Learned estimates of DFT results (not first-principles results).

Formula	Space group	Theory	Compression modulus [GPa]
AuIr	Pm-3m	ML-r²SCAN	245